TlMg$_2$ZnF$_8$ (R$\bar{3}$, no. 148) by ML-r²SCAN+U shifted to the HSE06 gap -> long-wavelength birefringence 0.04
VMo$_2$B$_4$ (Immm, no. 71) by ML-r²SCAN -> solar absorptance at zero transmittance 34 %